Estimates, from a fitted model

Columns: ML-estimated Debye temperature [K]; ML-estimated thermal conductivity [W/(m K)]; ML-estimated volume per atom [Å³]
EuFe2Si2: 370 7.0 16.43
Cd2Ge: 230 12.1 22.7
YbZn2Se2: 240 1.98 22.5
Si0.97Sn0.03: 580 39.6 20.5
SnCdSb2: 200 3.41 33.9
PdSb5: 200 14.4 25.8
RbHf4Ni3Si12: 450 18.8 16.04
Nb1.15Mn1.85: 400 7.5 13.98
Ni4Eu3: 210 7.7 19.93
Cr17S18: 340 5.9 14.95
PScTe3: 190 1.90 29.2
NaGa2Rh: 290 28.7 15.97
Nb0.81Zr0.19: 240 20.4 18.98
Ba2Al18Pd3Ag4Te4: 300 20.0 20.5
Ca5AgPb3: 210 5.3 29.6
PrSi1.4675B4.4025: 670 29.2 11.59